Machine-learning estimates:

compound & symmetry & functional & interband ε2 (1.5 eV) \\
\hline
Na2Ca3Cd3Rh2 & Cmmm & ML-r2SCAN & 16 \\
ScW9Ga2 & R-3m & ML-r2SCAN & 32 \\
GePtSi3 & I4mm & ML-r2SCAN & 23 \\
CaTiCr10Ga4 & R-3m & ML-r2SCAN & 25 \\
Sr4AgPd2Se2S2 & P2/m & ML-r2SCAN+rVV10 & 2.6 \\
LaCuMg4Au2 & R-3m & ML-r2SCAN & 25 \\
NbNiPd2 & I4/mmm & ML-r2SCAN & 33 \\
AlCa2MgRu & P4/mmm & ML-r2SCAN & 13 \\